Machine-learning estimates, not calculations

surrogate HSE06 run on diamond-cubic Ge, Te occupying one Ge site immediately neighbouring Bi at a site normally held by Ge finished: binding energy, neutral complex from neutral partners = 0.33 eV
surrogate HSE06 run on 4H-SiC in P63mc, Te_Si-Be_i pair finished: binding energy in the neutral charge state = 0.82 eV
ML-r2SCAN run on Si2N2O, interstitial W carrying total charge +1, orthorhombic finished: kinetic barrier to long-range diffusion = 0.76 eV
surrogate HSE06 run on rutile GeO2 in P42/mnm, Sr on Ge's site next to interstitial Ni finished: pair binding energy (Sr_Ge(-1) + Ni_i(+2) → Sr_Ge–Ni_i(+1)) = 1.61 eV
ML-predicted HSE06 run on zinc-blende GaP in F-43m, single Sc atom replacing Ga in the first coordination shell of the P monovacancy finished: stabilization energy of the pair in Sc_Ga(0) + v_P(0) → Sc_Ga–v_P(0) = 0.75 eV
ML-HSE06 run on silicon, Li_i defect immediately neighbouring one F atom in an interstitial position finished: binding energy (positive if they attract) (F_i(+1) + Li_i(+1) → F_i–Li_i(+2)) = -0.14 eV
estimated HSE06 run on wurtzite GaN in P63mc, Se_N-F_i pair finished: energy lowering upon pairing, Se_N(+1) + F_i(-1) → Se_N–F_i(0) = 0.66 eV
estimated HSE06 run on m-ZrO2, Sc on Zr's site next to W on Zr's site (remark: shallow levels aren't counted) finished: transition level above valence band (-1/-2) = 5 eV
ML-predicted HSE06 run on cubic In2O3, Ge at a site normally held by In paired with an extra K atom between lattice sites at nearest-neighbour distance finished: binding energy of the pair in charge state +2 = -0.14 eV
surrogate HSE06 run on zinc-blende GaAs, Mg-on-Ga substitution paired with Fe on the Ga sublattice at nearest-neighbour distance finished: reaction energy gain for Fe_Ga(0) + Mg_Ga(-1) → Fe_Ga–Mg_Ga(-1) = 0.05 eV
surrogate r2SCAN run on TiO2 in I41/amd, Pd migration by the interstitial mechanism, anatase, charge +4 finished: rate-limiting migration barrier = 1.68 eV
ML-estimated HSE06 run on alpha-Al2O3 in R-3c, first-neighbour pair formed by Be substituting for Al and one Sn atom in place of a host Al atom (remark: shallow levels aren't counted) finished: transition level above valence band (+2/+1) = 0.48 eV
ML-HSE06 run on monoclinic HfO2 in P21/c, Li_i interstitial beside interstitial hydrogen finished: binding energy of the pair in charge state +2 = -0.09 eV
surrogate HSE06 run on zinc-blende InP, complex of substitutional Ga on the P sublattice and Zr in place of one In atom finished: binding energy of the neutral pair = 1.16 eV
ML-HSE06 run on rock-salt MgO, Li_Mg-Se_O pair finished: binding energy (positive if they attract) (between neutral defects) = 1.86 eV
ML-estimated HSE06 run on alpha-quartz SiO2 in P3221, Sc on the Si sublattice and substitutional Mg on the Si site on neighbouring sites (remark: shallow levels aren't counted) finished: -1/-2 charge-state transition energy above the VBM = 4.02 eV